According to an ML model of the study of adsorption in HSE06+D4 (starting from r2SCAN's structures), the (001) surface of ZnTi4O2N3 (space group Immm) has an E_ads(H) from HSE06+D4 of -0.19 eV. At the ML model of the study of adsorption in HSE06 (starting from r2SCAN's structures) level, a (101̄2) slab of Nb₂Zn₃Al (space group #194) shows an energy of adsorption of OH from the Heyd–Scuseria–Ernzerhof (HSE06) functional of -1.51 eV. At the ML-RPBE level, a (001) slab of Li₅V₂Fe₆Mo₉O₄₀ (space group #44) shows a RPBE adsorption energy of N of 1.64 eV. According to an ML model of the study of adsorption in HSE06 (starting from r2SCAN's structures), a (001) slab of MgHg₅Cd₄ (space group #2) has a hybrid-DFT (HSE06) adsorption energy for *F of -0.10 eV. According to ML-RPBE, a (001) slab of Sr₃₂O₃₁ (space group #10) has an energy of adsorption of OH (GGA-RPBE) of -1.26 eV. At the ML-RPBE level, the (001) surface of PbTa2Te4 (space group Cm) shows a RPBE adsorption energy of N of 1.09 eV. According to ML-RPBE, a (111) slab of SiSb₂Pt₂Pb (space group #42) has an energy of adsorption of COOH (GGA-RPBE) of -0.56 eV. According to ML-r²SCAN, a (112̄0) slab of Ga₂Ti₅O₃ (space group #160) has a r²SCAN adsorption energy of H₂O of -1.06 eV. At the ML-RPBE level, a (103) slab of Sr₈ZrTi₇O₂₄ (space group #107) shows a RPBE adsorption energy of N of 1.96 eV. According to ML-RPBE, a (100) slab of ullmannite-type PdSbSe has an energy of adsorption of OH (GGA-RPBE) of 0.48 eV. At the ML-BEEF-vdW, on RPBE's structures level, a (001) slab of HfPt₇As₂ (space group #139) shows an E_ads(H) from BEEF-vdW of -0.25 eV. At the ML-BEEF-vdW, on RPBE's structures level, a (001) slab of Nb₅Ga (space group #65) shows an adsorption energy ΔE_ads of OOH calculated with the BEEF-vdW functional of 2.07 eV. According to an ML model of the study of adsorption in HSE06 (starting from r2SCAN's structures), a (113) slab of Ga₂OF₄ (space group #2) has an energy of adsorption of CO from the Heyd–Scuseria–Ernzerhof (HSE06) functional of -0.50 eV. According to ML-RPBE, a (201) slab of AcNiZn₂ (space group #62) has a RPBE adsorption energy of H of -0.44 eV. At the ML-r²SCAN level, the (101) surface of DyCoGe (space group Pnma) shows a r²SCAN adsorption energy of H₂O of -1.03 eV. According to ML-r²SCAN, the (221) surface of SrNi3Sn3PPdAu (space group Cmmm) has a r²SCAN adsorption energy of CO of -1.59 eV. According to ML-RPBE, a (001) slab of Au₂Pt₃ (space group #12) has a RPBE adsorption energy of H of 0.02 eV. At the ML-RPBE level, a (221) slab of Sc₃MnNb₇Co₂Sn (space group #215) shows a RPBE adsorption energy of N of -2.54 eV. At the ML-RPBE level, the (100) surface of AlGe5 (space group Cmmm) shows an energy of adsorption of CO (GGA-RPBE) of -0.30 eV. At the ML-RPBE level, the (010) surface of BaSiN2 (space group Cmce) shows a RPBE adsorption energy of N of 1.87 eV. According to ML-RPBE, the (201) surface of ZrTa2B2 (space group P4/mbm) has a RPBE adsorption energy of H of -1.04 eV. At the ML-RPBE level, a (001) slab of ZrTi₄Rh (space group #12) shows a RPBE adsorption energy of H of -1.00 eV. At the ML model of the study of adsorption in HSE06 (starting from r2SCAN's structures) level, a (210) slab of Mg₂BeGeSe₄ (space group #82) shows a hybrid-DFT (HSE06) adsorption energy for *H of 0.53 eV. At the ML model of the study of adsorption in HSE06 (starting from r2SCAN's structures) level, a (001) slab of Na₂Mo₃Se₄ (space group #2) shows a hybrid-DFT (HSE06) adsorption energy for *F of 0.04 eV. According to ML-r²SCAN, a (001) slab of AlIn₅ (space group #65) has a r²SCAN adsorption energy of NH₃ of -0.46 eV. According to ML-RPBE, the (115) surface of Pd5AlAu3Y (space group P4/mmm) has a RPBE adsorption energy of N of 0.89 eV. At the ML-BEEF-vdW, on RPBE's structures level, a (001) slab of Au₂HfTi (space group #4) shows an E_ads(H) from BEEF-vdW of -0.32 eV. According to ML-RPBE, a (011) slab of FeNiB₂ (space group #11) has an energy of adsorption of CO (GGA-RPBE) of -1.22 eV. At the ML model of the study of adsorption in HSE06 (starting from r2SCAN's structures) level, the (201) surface of Tb6Zr6N11 (space group Cm) shows an energy of adsorption of CO from the Heyd–Scuseria–Ernzerhof (HSE06) functional of -1.60 eV. At the ML-RPBE level, a (201) slab of Sc₂NiRh₅B₂ (space group #127) shows a RPBE adsorption energy of N of -0.62 eV. According to ML-r²SCAN, a (0001) slab of Pd₂Se₃ (space group #166) has an E_ads(N) from r2SCAN of 2.36 eV. At the ML-RPBE level, a (011) slab of W₂GaB₂ (space group #71) shows a RPBE adsorption energy of H of -0.44 eV.